These calculated values have been blurred a little, so none is exact

C on O's site next to Hf on Al's site in alpha-Al2O3 (R-3c) was studied in approximate HSE06 hybrid DFT (remark: C_O–Hf_Al(-3) has rearranged away from the named sites; the host may rearrange around C_O–Hf_Al(-3)), where its binding energy (positive if they attract) (C_O(-2) + Hf_Al(-1) → C_O–Hf_Al(-3)) equals 0.39 eV.

Within approximate HSE06 hybrid DFT, Sᵢ migration in hafnium zirconium oxide (HfZrO₄) (Pc) (ordered ferroelectric, q = +2) is found to have a migration barrier (along [1 0 0]) of 1.9 eV.

Within approximate HSE06 hybrid DFT, Ga on Si's site next to S on O's site in alpha-quartz SiO2 (P3221) is found to have a binding energy (positive if they attract) (Ga_Si(-1) + S_O(0) → Ga_Si–S_O(-1)) of 0.59 eV.

The (Hᵢ–Y_Sn) defect complex in α-SnO (P4/nmm) was studied in approximate HSE06 hybrid DFT, where its binding energy (positive if they attract) (Fermi level at the valence band's top) equals 0.15 eV.